Output of a DFT surrogate.

ML-DD-r2SCANH run on CaZn2La2N4 (space group P4/m) finished: estimated bandgap = 1.6 eV
ML-r²SCAN run on amorphous Si16.8La10.6Y9.2O63.4 (remark: a learned potential made the glass) finished: energy of formation (E_form) = -3.4 eV per atom
ML-DD-r2SCANH with spin-orbit coupling run on LuNbO4 (lutetium niobate) (space group I4_1/a) finished: estimated bandgap = 6.2 eV
ML-r²SCAN run on Na3CsMg4Al2(PO4)6 (space group C2) (remark: without LO-TO splitting) finished: highest Γ-point phonon frequency = 1191 cm-1
ML-r²SCAN run on Ni2YW2O8(AsO4) (space group P2_1) finished: optical dielectric constant = 4.4
ML-r²SCAN run on Ba3Ga2Ge4O14 (space group P321) finished: heat of formation = -2.3 eV per atom
ML-r²SCAN run on Zn6Ga12Cu18Ag2Pd (space group P4mm) finished: Drude plasma frequency = 6.9 eV
ML-HSE run on Ba2Si (dibarium silicide) (space group Pnma), (100) surface plane, from the bulk band edges finished: E_vac − E_VBM = 1.9 eV
ML-HSE run on amorphous Ge21.7Al6Ta5.7O66.6 (remark: a learned potential made the glass) finished: estimated bandgap with tail states = 4.8 eV
ML-r2SCAN+rVV10 run on C34H28Fr6O2 (space group P-1) finished: average electron effective mass = 4 m_0
ML-r²SCAN run on TiIr2(011) (space group P2_1/c) finished: surface energy γ = 2.7 J/m^2
ML-RPBE run on Li10MgBeZn2As6 (space group Cm), (31-1) surface finished: H adsorption energy (RPBE) = 0.5 eV